Machine-learning estimates for materials that may not exist (not simulated directly)

When In0.4375Ga0.5625As/ZnSe on GaAs0.875P0.125(110) is calculated with ML-HSE06 + spin-orbit coupling, the predicted second layer's gap is 2.36 eV.